Properties predicted by machine learning for possibly hypothetical materials:

We ran ML-r2SCAN+rVV10 on tetragonal Li4HfTe4 (space group I-42m) (T/K = 300) and found that its coherence contribution to lattice thermal conductivity in percent is 5.7.
When podlesnoite (BaCa2(CO3)2F2) (T/K = 300) is calculated with ML-r2SCAN, the coherence contribution to lattice thermal conductivity in percent is 18.8.
We ran ML-r2SCAN on tetragonal ZrAs2S6 (space group P42/m) (T/K = 300) and found that its coherence contribution to lattice thermal conductivity in percent is 11.7.
We ran ML-r2SCAN+rVV10 on orthorhombic ScSbSe3 (space group Pnma) (T/K = 300) and found that its coherence contribution to lattice thermal conductivity in percent is 7.1.